Surrogate-model predictions

monoclinic ZrO2 (P21/c), complex of an extra O atom between lattice sites and Si occupying one O site at nearest-neighbour separation | estimated HSE06 | binding energy for Si_O(+6) + O_i(0) → Si_O–O_i(+6): 1.66 eV